Estimated by a model fitted to DFT

According to ML-r2SCAN+rVV10, the Cu₃Au (111)/CoPt (100) interface has a work of separation of 3.2 J/m².
According to ML-r2SCAN+rVV10, the MoP (0001)/TiAl (101) interface has a work of separation of 4.9 J/m².
According to ML-r2SCAN+rVV10, the W₅Si₃ (101)/Bi₂MgO₆ (101) interface (remark: this method failed a lab check: work of separation) has a work of separation of 5.2 J/m².
According to ML-r2SCAN+rVV10, the OsAl₂ (101)/KErTe₂ (0001) interface has a work of separation of 0.3 J/m².